Provenance: each value below was estimated by a machine-learned model emulating the named method, and none was calculated or measured. Some random noise has been added.

The ML-DFT (r2SCAN) segregation energy (final minus initial energy as the dopant leaves the semiconductor interior for the best interface site) for the Y (hcp)/Ge (100) heterointerface hosting the Ta interstitial (remark: an idealized interface) is -3.32 eV.
Property: dopant segregation energy (best interface site relative to the semiconductor interior, negative if the interface is preferred); system: an extra Ta atom between lattice sites where Re meets SiGe (100) (remark: an idealized interface); ML-DFT (r2SCAN) value: -2.71 eV.
Next is one B atom in place of a host Si atom located at the Si (100)/a-Ta0.7La0.3O2.2 boundary (remark: an idealized interface; a learned potential made the glass), where ML-DFT (r2SCAN) puts the segregation energy (final minus initial energy as the dopant leaves the semiconductor interior for the best interface site) at -0.2 eV.
We report the ML-DFT (r2SCAN) best-site segregation energy (interface minus semiconductor interior) for substitutional N at an interface site in the CaGe (CrB type)/SiGe (100) stack (remark: an idealized interface) as -1.00 eV.
ML-DFT (r2SCAN) bulk-to-interface segregation energy for an interface between LaRh2 and SiGe (100) containing interstitial Li (remark: an idealized interface): -0.3 eV.
We consider a substitutional Be atom at the interface of Si (111) with an overlayer of Ir (remark: an idealized interface), for which the ML-DFT (r2SCAN) segregation energy (energy change on moving the dopant from inside the semiconductor to its most stable interface site) is -1.62 eV.
System: the S_Ge substitutional defect at the interface between EuSi2 (ThSi2 type) and Ge (110) (remark: an idealized interface); functional: ML-DFT (r2SCAN); interfacial dopant segregation energy: -3.6 eV.
With ML-DFT (r2SCAN), the minimum segregation energy (interface minus semiconductor interior, at the most favourable site) for the As-on-Ge substitution at the junction of IrGe (MnP type) and Ge (110) (remark: an idealized interface) is -1.5 eV.
The predicted interface segregation energy (referenced to the dopant inside the semiconductor, negative if the best interface site attracts it) for Cr at an interstitial site at the interface that SiGe (100) forms with Os (hcp) (remark: an idealized interface), using ML-DFT (r2SCAN), is about -2.1 eV.
Within the ML-DFT (r2SCAN) approximation, the segregation energy (energy change on moving the dopant from inside the semiconductor to its most stable interface site) for the H_i defect at the interface that Si (111) forms with WC (remark: an idealized interface) takes the value about -1.0 eV.
Within the ML-DFT (r2SCAN) approximation, the interfacial segregation energy (energy at the preferred interface site, taking the semiconductor interior as zero) for substitutional Be located at the Ge (100)/Sc3Si5 (AlB2 type with ordered vacancies) boundary (remark: an idealized interface) takes the value -0.87 eV.
Density functional theory with ML-DFT (r2SCAN) puts the segregation energy per dopant atom for N on a host lattice site at the junction of Y and Ge (100) (remark: an idealized interface) at about -4.5 eV.
We report the ML-DFT (r2SCAN) segregation energy (energy change on moving the dopant from inside the semiconductor to its most stable interface site) for WSi2 on SiGe (100) with the vanadium interstitial at the interface (remark: an idealized interface) as about -2.8 eV.
In ML-DFT (r2SCAN), the segregation energy per atom (most stable interface position minus a position inside the semiconductor) associated with an interstitial N atom at the interface of Si (111) with an overlayer of LaSe (remark: an idealized interface) is -2.6 eV.
ML-DFT (r2SCAN) puts the interface segregation energy (lowest-energy interface site minus semiconductor bulk site) for the Pd_i defect sitting between the Ru film and the SiGe (110) surface (remark: an idealized interface) at -1.42 eV.
